- ZnHoCsSe₃ in Cmcm, orthorhombic: ML-DFT (r2SCAN) directionally averaged lattice thermal conductivity κl at 300 K for a monoisotopic composition (Peierls–Boltzmann equation, r2SCAN) 1.44 W m-1 K-1
- SnGeSe₂ in Pmn2₁, orthorhombic, at a temperature of 300 K: ML-r2SCAN+rVV10 lattice thermal conductivity κl in the absence of isotopic disorder 2.32 W m-1 K-1